Surrogate-model predictions

Within estimated HSE06, the B-Re pair (B$_{Be}$–Re$_{Be}$) in wurtzite BeO (space group P6$_3$mc) (remark: shallow levels aren't counted) is found to have a double acceptor level (-1/-2) above E$_v$ of 7.76 eV.

Ge on Si's site next to Ti on C's site in 3C-SiC (space group F-43m) was studied in ML-estimated HSE06 (remark: shallow levels aren't counted), where its double donor level (+2/+1) above E$_v$ equals 0.52 eV.

Within ML-predicted HSE06, interstitial F next to a Zn-on-B substitution in h-BN (space group No. 194) (remark: shallow levels aren't counted) is found to have a donor level (+1/0) above E$_v$ of 0.48 eV.

The Na-Zr pair (Na$_{Si}$–Zr$_{Si}$) in alpha-quartz SiO$_2$ (space group P3$_2$21) was studied in ML-predicted HSE06 (remark: shallow levels aren't counted), where its acceptor level (0/-1) above E$_v$ equals 1.77 eV.

Within ML-HSE06, the Ge-S pair (Ge$_{Zr}$–S$_{O}$) in monoclinic ZrO$_2$ (remark: shallow levels aren't counted) is found to have a transition level (+2/0) above E$_v$ of 2 eV.

F on O's site next to interstitial H in Cu2O (space group Pn-3m) was studied in ML-predicted HSE06 (remark: shallow levels aren't counted), where its donor level (+1/0) above E$_v$ equals 0.17 eV.

The C-W pair (C$_{N}$–W$_{Al}$) in Al1 N1 was studied in ML-HSE06 (remark: shallow levels aren't counted), where its double donor level (+2/+1) above E$_v$ equals 2.13 eV.

Within surrogate HSE06, the C-Ti pair (C$_{Te}$–Ti$_{Cd}$) in Cd1 Te1 (remark: shallow levels aren't counted) is found to have an acceptor level (0/-1) above E$_v$ of 1.38 eV.

Within ML-HSE06, Be on Al's site next to interstitial K in α-Al2O3 (space group R-3c) (remark: shallow levels aren't counted) is found to have a donor level (+1/0) above E$_v$ of 0.88 eV.

Within ML-estimated HSE06, the Cu-Fe pair (Cu$_{i}$–Fe$_{i}$) in CuAu-I ordered InGaAs$_2$ (space group P-4m2) (ordered alloy) (remark: shallow levels aren't counted) is found to have a double donor level (+2/+1) above E$_v$ of 0.27 eV.

The F-O pair (F$_{i}$–O$_{i}$) in bixbyite In$_2$O$_3$ (space group Ia-3) was studied in ML-HSE06 (remark: shallow levels aren't counted), where its acceptor level (0/-1) above E$_v$ equals 1.52 eV.

Within ML-predicted HSE06, W on Hf's site next to interstitial Ni in HfO2 (space group Pca21) (remark: shallow levels aren't counted) is found to have a double acceptor level (-1/-2) above E$_v$ of 4.93 eV.